Task: estimate the ML-r2SCAN+rVV10 with HSE06 band edges result for orthorhombic bismuth tantalate (010) covered by cubic sodium bromide (100).
Answer: VBO (NaBr relative to BiTaO₄) -0.11 eV

Q: What does ML-r2SCAN+rVV10 with HSE06 band edges give for monoclinic tantalum oxynitride (111) covered by trigonal beryllium fluoride (10-10)?
A: The VBO (BeF₂ relative to TaON) is -4.18 eV.

Task: estimate the ML-r2SCAN+rVV10 with HSE06 band edges result for rhombohedral SrZrN₂(10-14) covered by tetragonal silver indium selenide (110).
Answer: VBO (AgInSe₂ relative to SrZrN₂) -0.24 eV

Task: estimate the ML-r2SCAN+rVV10 with HSE06 band edges result for chalcopyrite-type zinc tin antimonide (110) covered by antiferroelectric lead zirconate (001).
Answer: VBO (PbZrO₃ relative to ZnSnSb₂) -2.27 eV